Estimates, from a fitted model

For each compound: ML-estimated average atomic volume [Å³/atom]; ML-estimated Debye temperature [kelvins]; ML-estimated formation enthalpy [eV per atom]
YbC4NO10 (P6222): 15.16, 300, -1.59
Fe4Co3V6O24: 12.11, 478, -2.03
rubidium bismuth selenide (Rb3Bi7Se12): 31.4, 154, -0.57
Mg2Al5: 18.47, 441, -0.03
La2TeS2: 29.2, 224, -2.31
LiAs6S4Br6O8: 22.3, 174, -0.91
CdF13HP2 (P2_1/c): 13.01, 243, -2.59
ZnBi2Au4 intermetallic (C222_1): 21.2, 117, -0.07
lithium manganese ruthenium oxide (LiMnRuO4): 10.56, 441, -1.75
Rb4MnSeO7: 17.89, 250, -1.74
lanthanum vanadium oxide (La4V4O11): 12.12, 449, -3.24
F8PdGe3ClN: 16.72, 212, -1.95
Sc(SbF6)F2: 14.29, 327, -3.02
Cd2SiB2O7: 10.34, 514, -2.39
Ca2SnO3 (Immm): 15.79, 383, -2.65
TmGa2Cu intermetallic: 17.21, 323, -0.54
Sn4Sb2I3: 34.6, 150, -0.32
F9H7Br2Mo (P-1): 13.03, 206, -1.60
K2H6CoBe3O6F8: 11.26, 354, -2.19
SnH7Br3O4: 14.42, 209, -1.01
AuCuPd intermetallic: 14.52, 248, -0.14
GePbO4 (I41/amd): 12.03, 387, -1.38
cerium thallium tungsten oxide (CeTlWO6): 13.95, 307, -2.39
KBSe4O12I4: 18.73, 197, -0.99